Predictions of a model fitted to DFT.

[ML-DFT-r2SCAN] SnIScF6 (C2/c): bulk modulus = 25.9 GPa
[ML-DFT-r2SCAN] cubic double perovskite Ba2YMoO6(110) surface: work function = 3.14 eV
[ML-r2SCAN+rVV10 with HSE06 band edges] As2Te3 (001) (C2/m)/PbF2 (111) (Fm-3m) heterointerface: valence offset (film less substrate) = 2.66 eV
[ML-DFT-HSE06] BaCaAg4Sb4O14 (No. 155), Sb antisite on the Ba site (SbBa) (remark: further charges may be stable): transition level above valence band (+1/0) = 1.53 eV
[ML-DFT-r2SCAN] Y8Ga16CoRh4Au3(101) surface (No. 38): work function = 3.88 eV
[ML-r2SCAN+rVV10] C32H28Cl6N8O4Zn (No. 2): electron effective mass = 8.1 m_e
[ML-DFT-HSE06] Ba2RhCu (R3m): predicted band gap = 0.00 eV
[ML-r2SCAN+U] Sr2MnZrO6 (strontium manganese zirconium oxide) (No. 87): shear modulus = 98 GPa
[ML-DFT-HSE06] Lu3CuO6 (lutetium copper oxide) (No. 2): predicted band gap = 1.97 eV
[ML-DFT-r2SCAN] Dy6C3S2 (No. 187) (remark: without LO-TO splitting): highest zone-center phonon = 517 cm-1
[ML-DFT-r2SCAN] BaCaAlInSe5 (No. 4): mean lattice thermal conductivity with one isotope of each element at 300 K by the Boltzmann equation in r2SCAN = 0.68 W/(m K)
[an ML model of a dielectric-dependent hybrid + SOC] YScO3/La0.5Y0.5Ga0.25Sc0.75O3 on KTaO3(001) (remark: this method failed a lab check): hole barrier from the first layer into the second = 0.01 eV
[an ML model of a dielectric-dependent hybrid + SOC] PbSn0.75Zr0.25O3/BaSnO3 heterojunction, coherently strained to (001)-oriented SrZr0.75Sn0.25O3 (remark: this method failed a lab check): electron barrier from the first layer into the second = -1.44 eV
[ML-r2SCAN with HSE06 band edges] Hf2SnO6 (hafnium tin oxide) (No. 29), O vacancy (VO), growth conditions most conducive to defect formation (remark: further charges may be stable): formation energy with Fermi level in mid gap = 1.18 eV
[ML-r2SCAN with HSE06 band edges] YGa–AlGaAs2 (110) interface (remark: this method failed a lab check): electron barrier = 0.68 eV
[ML-DFT-r2SCAN] V2CrCo intermetallic (No. 123): resistivity at 300 K = 19.8 μΩ cm
[ML-DFT-r2SCAN] In5Ga2Ge3Te6Se (No. 6): resistivity at 300 K = 73 μΩ cm
[ML-DFT-r2SCAN] HfNi2Si2–GaSb (001) interface: interface energy = 1.16 J/m²
[ML-DFT-r2SCAN] Cs4Th2Te3Mo3O24 (No. 19), neutral O vacancy (VO), O-rich conditions: formation energy = 1.38 eV
[ML-HSE06 with spin-orbit coupling where it matters, averaged at 300 K, over all directions] Ba3AgHClF3 (No. 44): mean hole mass in HSE06 = 0.82 mₑ
[ML-r2SCAN+rVV10] CaLa2SbN (No. 123): predicted band gap = 0.00 eV
[ML-DFT-r2SCAN] Hf3CoIrCuAgSb2(001) surface (No. 6): surface energy = 1.51 J/m2
[ML-DFT-HSE06] Sr2Ca5VBi2N8 (No. 156): predicted band gap = 0.09 eV
[ML-r2SCAN+rVV10] amorphous Si58Hf18Co15Zr9 oxynitride with 55% N (remark: a learned potential made the glass): Young's modulus = 151 GPa